Rough figures, taken from calculations and perturbed at random.

Going by approximate r2SCAN, the partition energy (inside Si0.5Ge0.5 less inside Ge) for Si0.5Ge0.5 on Ge(001) with a substitutional Pb impurity (Ge or Si site) at the interface (1.55×10¹⁴ per cm²) (remark: the alloy is an ordered stand-in) should be 0.00 eV.
Using approximate HSE06, we find that the partition energy (inside Si less inside Si0.75Ge0.25) for Te substituting for Ge or Si at the Si/Si0.75Ge0.25(001) interface (1.66×10¹⁴ per cm²) (remark: the alloy is an ordered stand-in) is -0.06 eV.
The value we adopt for the approximate r2SCAN partition energy (inside In0.25Ga0.75N less inside GaN) of O in place of N at the interface of In0.25Ga0.75N on GaN(0001) (2.85×10¹⁴ per cm²) is -0.54 eV.
In approximate r2SCAN, the partition energy (inside Si0.5Ge0.5 less inside Si) associated with Bi in place of Ge or Si at the interface of Si0.5Ge0.5 on Si(111) (1.95×10¹⁴ per cm²) (remark: the alloy is an ordered stand-in) is about 0.08 eV.
Using approximate r2SCAN, we find that the partition energy (inside Si less inside Si0.75Ge0.25) for H in an interfacial interstitial site of the Si-on-Si0.75Ge0.25(001) heterostructure (1.66×10¹⁴ per cm²) (remark: the alloy is an ordered stand-in) is about -0.04 eV.
If you need the partition energy (inside Si0.5Ge0.5 less inside Ge) for interstitial Na at the Si0.5Ge0.5/Ge(001) interface (1.55×10¹⁴ per cm²) (remark: the alloy is an ordered stand-in), approximate HSE06 gives -0.04 eV.
Next is gallium substituted for germanium or silicon at the interface of Si0.5Ge0.5 grown on Si(001) (1.69×10¹⁴ per cm²) (remark: the alloy is an ordered stand-in), where approximate HSE06 puts the partition energy (inside Si0.5Ge0.5 less inside Si) at about -0.3 eV.
Using approximate HSE06, we find that the partition energy (inside Si0.5Ge0.5 less inside Si) for gallium substituted for germanium or silicon at the interface of Si0.5Ge0.5 grown on Si(110) (1.19×10¹⁴ per cm²) (remark: the alloy is an ordered stand-in) is -0.30 eV.
Density functional theory with approximate HSE06 puts the partition energy (inside In0.5Ga0.5P less inside GaAs) for substitutional Sb on the As or P site at the In0.5Ga0.5P/GaAs(001) heterointerface (1.56×10¹⁴ per cm²) at 0.10 eV.
For reference, the approximate HSE06 partition energy (inside Si0.5Ge0.5 less inside Si) for interstitial F at the Si0.5Ge0.5/Si(110) interface (1.19×10¹⁴ per cm²) (remark: the alloy is an ordered stand-in) is -0.13 eV.
Approximate r2SCAN predicts the partition energy (inside Ge less inside Si0.25Ge0.75) for the Ge/Si0.25Ge0.75(001) heterojunction with an interfacial Ge or Si atom replaced by P (1.59×10¹⁴ per cm²) (remark: the alloy is an ordered stand-in) to be 0.19 eV.
Result for boron substituted for germanium or silicon at the interface of Si0.5Ge0.5 grown on Si(111) (1.95×10¹⁴ per cm²) (remark: the alloy is an ordered stand-in), approximate HSE06 level, partition energy (inside Si0.5Ge0.5 less inside Si): about -0.4 eV.
The short answer is that the approximate HSE06 partition energy (inside Al0.25Ga0.75As less inside GaAs) for C in place of As at the interface of Al0.25Ga0.75As on GaAs(001) (1.56×10¹⁴ per cm²) is about -0.1 eV.
